Estimates for ideal, clean interfaces

Crystal & Theory & Remark & Work of separation [J/m²] \\
\hline
film of rutile IrO$_2$(100) on orthorhombic V$_3$B$_4$(001) & ML-predicted r2SCAN+rVV10 & - & 5.3 \\
film of orthorhombic PtSi(100) on orthorhombic RuGa$_2$(001) & ML-predicted r2SCAN+rVV10 & this method failed a lab check: work of separation & 2.9 \\
P63/mmc Sr(0001) on Pnma IrGe(011) & ML-predicted r2SCAN+rVV10 & - & 2.5 \\
film of tetragonal Fe$_2$B(001) on rock-salt GdSb(100) & ML-predicted r2SCAN+rVV10 & - & 2.6 \\